1. RbH3PO3F (space group P2_1/c, monoclinic): ML-r2SCAN meta-GGA static dielectric constant κ 5.03
2. Al2Cu3Pt3 (space group P4/mmm, tetragonal): ML-r2SCAN meta-GGA predicted energy gap 0.00 eV